crystal	method	remark	barrier height for holes going from the film to the substrate [eV]
PdS(110) [P42/m]/RbCl(110) [Fm-3m] heterostructure	ML-r2SCAN+rVV10 with HSE06 band edges	-	1.67
SrS(100) [Fm-3m]/PbI2(0001) [P63mc] [4H polytype] heterostructure	ML-r2SCAN+rVV10 with HSE06 band edges	-	1.35
La2Zr2O7(110) [Fd-3m]/SiO2(10-11) [P3221] heterostructure, lattice match 3	ML-r2SCAN+rVV10 with HSE06 band edges	-	1.68
Cu2ZnGeTe4(001) [I-4]/SnWO4(100) [Pnna] heterostructure	ML-r2SCAN+rVV10 with HSE06 band edges	-	1.40
BaSe(100) [Fm-3m]/InGaO3(11-20) [P63/mmc] heterostructure	ML-r2SCAN+rVV10 with HSE06 band edges	-	1.64
ScF3(110) [Pm-3m]/SiC(110) [F-43m] heterostructure	ML-r2SCAN+rVV10 with HSE06 band edges	-	-5.19
P42/mnm NiF2(100) on I4/mmm BaO2(001)	ML-r2SCAN+rVV10 with HSE06 band edges	-	-3.24
Ca2Al2O5(010) [Ima2]/K2SnCl6(100) [Fm-3m] heterostructure	ML-r2SCAN+rVV10 with HSE06 band edges	-	1.56
AlP(110) [F-43m]/AgI(111)B [F-43m] heterostructure	ML-r2SCAN+rVV10 with HSE06 band edges	-	-0.07
AlGaN2(110) [Pmc21] [wurtzite (10-10)]/InSe(0001) [R3m] heterostructure	ML-r2SCAN+rVV10 with HSE06 band edges	-	-0.79
YNiSb(100) [F-43m]/TbNiSb(100) [F-43m] heterostructure	ML-r2SCAN+rVV10 with HSE06 band edges	4f levels left out	0.09
Ag2O(100) [Pn-3m]/Ag2GeS3(100) [Cmc21] heterostructure	ML-r2SCAN+rVV10 with HSE06 band edges	-	0.31
InGaAs2(100) [P-4m2] [zincblende (110)]/CuBS2(110) [I-42d] heterostructure	ML-r2SCAN+rVV10 with HSE06 band edges	-	0.92
R-3m KNdTe2(10-14) on I41/a SrWO4(112)	ML-r2SCAN+rVV10 with HSE06 band edges	4f levels left out	3.81
PbS(110) [Fm-3m]/AlSb(110) [F-43m] heterostructure	ML-r2SCAN+rVV10 with HSE06 band edges	-	-0.49
CuBS2(110) [I-42d]/CaTe(100) [Fm-3m] heterostructure	ML-r2SCAN+rVV10 with HSE06 band edges	-	-0.87
Li2S(110) [Fm-3m]/Ge(110) [Fd-3m] heterostructure	ML-r2SCAN+rVV10 with HSE06 band edges	-	-3.07
P-3m1 HfS2(0001) on I4/mmm Bi2O2Se(101)	ML-r2SCAN+rVV10 with HSE06 band edges	-	-1.33
InSe(0001) [P63/mmc]/PtS(100) [P42/mmc] heterostructure	ML-r2SCAN+rVV10 with HSE06 band edges	-	-0.70
P-3m1 CaMg2Bi2(0001) on Pna21 CdP2(010)	ML-r2SCAN+rVV10 with HSE06 band edges	-	1.07
BP(111)A [F-43m]/BaCO3(001) [Pnma] heterostructure, lattice match 2	ML-r2SCAN+rVV10 with HSE06 band edges	-	3.14
MoS2(0001) [P63/mmc]/SiS2(010) [Ibam] heterostructure, lattice match 2	ML-r2SCAN+rVV10 with HSE06 band edges	-	1.26
BN(0001) [P63/mmc]/SrTiO3(100) [Pm-3m] heterostructure	ML-r2SCAN+rVV10 with HSE06 band edges	-	0.26
GaSe(0001) [P63/mmc]/BiTaO4(110) [Pnna] heterostructure	ML-r2SCAN+rVV10 with HSE06 band edges	-	1.99
BeO(0001)A [P63mc]/InP(100) [F-43m] heterostructure, lattice match 2	ML-r2SCAN+rVV10 with HSE06 band edges	-	-3.80
La2TiO5(100) [Pnma]/BaO(100) [Fm-3m] heterostructure	ML-r2SCAN+rVV10 with HSE06 band edges	-	-1.02
BaSe(100) [Fm-3m]/C(111) [Fd-3m] heterostructure	ML-r2SCAN+rVV10 with HSE06 band edges	-	-0.06
P-3m1 MgI2(0001) on P63/m Ba4Ta2O9(0001)	ML-r2SCAN+rVV10 with HSE06 band edges	-	-2.25
KH(100) [Fm-3m]/CuInS2(110) [I-42d] heterostructure	ML-r2SCAN+rVV10 with HSE06 band edges	-	-1.24
HfS2(0001) [P-3m1]/NdScO3(001) [Pnma] heterostructure	ML-r2SCAN+rVV10 with HSE06 band edges	4f levels left out	-0.14
BaS(100) [Fm-3m]/Ge(110) [Fd-3m] heterostructure, lattice match 3	ML-r2SCAN+rVV10 with HSE06 band edges	-	-2.18
SrMg2Bi2(0001) [P-3m1]/InP(111)A [F-43m] heterostructure, lattice match 2	ML-r2SCAN+rVV10 with HSE06 band edges	-	0.91